Learned estimates of DFT results for possibly hypothetical materials:

With ML-r2SCAN+rVV10 with HSE06 band edges, we obtain for the PtTe/single-layer ZrNCl junction (remark: this method failed a lab check) an electron barrier height of 0.29 eV.
With ML-r²SCAN, we obtain for Sr2Dy9Ga6Cu2 (I4/m) an enthalpy of formation of -0.48 eV/atom.